Within ML-r2SCAN, intermetallic ZrNi3Zn2 in P-3m1 is found to have a reflectance (633 nm) of 53 %.
Within ML-r2SCAN, intermetallic ScTi5Ga3Ni5 in P1 is found to have a reflectance (633 nm) of 55 %.
intermetallic PdAg4Al5 in P4/mmm was studied in ML-r2SCAN, where its reflectance (633 nm) equals 70 %.
intermetallic VAu2Pt2 in C2/m was studied in ML-r2SCAN, where its reflectance (633 nm) equals 63 %.
intermetallic Sc6CoAl2 in P-62m was studied in ML-r2SCAN, where its reflectance (633 nm) equals 49 %.
Within ML-r2SCAN, intermetallic Mg7Ru6Pt5Au2 in P3m1 is found to have a reflectance (633 nm) of 64 %.
Within ML-r2SCAN, MgCu5Si (magnesium copper silicide) in P4/mmm is found to have a reflectance (633 nm) of 75 %.
Within ML-r2SCAN, intermetallic ZrCoAu in I4mm is found to have a reflectance (633 nm) of 49 %.
Within ML-r2SCAN, V2Mn2Fe2Si5 (vanadium manganese iron silicide) in Ibam is found to have a reflectance (633 nm) of 51 %.
Within ML-r2SCAN, SbMg4Ir2 in P4_2/mnm is found to have a reflectance (633 nm) of 51 %.
Ca2Mg3As4 in Cmce was studied in ML-r2SCAN+rVV10, where its reflectance (633 nm) equals 32 %.
La4Ag3O4Ni4 in I-42m was studied in ML-r2SCAN, where its reflectance (633 nm) equals 42 %.
Sc4AgGe (scandium silver germanide) in Cmmm was studied in ML-r2SCAN, where its reflectance (633 nm) equals 50 %.
Within ML-r2SCAN+rVV10, SbSi2O2 in C2/m is found to have a reflectance (633 nm) of 34 %.
intermetallic Ru3ZnGa4 in Pmmm was studied in ML-r2SCAN, where its reflectance (633 nm) equals 50 %.
Ni4Ba2As3P in P-4m2 was studied in ML-r2SCAN, where its reflectance (633 nm) equals 47 %.
Within ML-r2SCAN, Zr8Ge2Sn in C2/m is found to have a reflectance (633 nm) of 54 %.
Within ML-r2SCAN, Rh3Au2 in R-3m is found to have a reflectance (633 nm) of 77 %.
Ba2Au3Ga4Bi in P-4m2 was studied in ML-r2SCAN, where its reflectance (633 nm) equals 58 %.
Within ML-r2SCAN, Ti3WC2As2 in P3m1 is found to have a reflectance (633 nm) of 52 %.
Within ML-r2SCAN, intermetallic Ni5Nb6 in Immm is found to have a reflectance (633 nm) of 61 %.
Within ML-r2SCAN, intermetallic IrMn2Mo2 in P2_1/m is found to have a reflectance (633 nm) of 60 %.
Within ML-r2SCAN, WNi3Al2 in P4/mmm is found to have a reflectance (633 nm) of 48 %.
Within ML-r2SCAN, BaCaZn5Sb4Pt5 in P6/m is found to have a reflectance (633 nm) of 49 %.
intermetallic TiPd2Pt in Ama2 was studied in ML-r2SCAN, where its reflectance (633 nm) equals 63 %.
Within ML-r2SCAN, AlNi5 in P-62m is found to have a reflectance (633 nm) of 66 %.
CoOsMnPo in P4_2/m was studied in ML-r2SCAN, where its reflectance (633 nm) equals 51 %.
intermetallic ScZr4Ti in C2 was studied in ML-r2SCAN, where its reflectance (633 nm) equals 60 %.
Within ML-r2SCAN, Cu4Ni14IrRh9 in P3m1 is found to have a reflectance (633 nm) of 71 %.
Within ML-r2SCAN, CaSc3In4 in P4/mmm is found to have a reflectance (633 nm) of 56 %.
Within ML-r2SCAN, intermetallic Mn2PtAl3 in P6_3/mmc is found to have a reflectance (633 nm) of 54 %.
Pt3RuIr2Cu2FeAl3 in P-1 was studied in ML-r2SCAN, where its reflectance (633 nm) equals 58 %.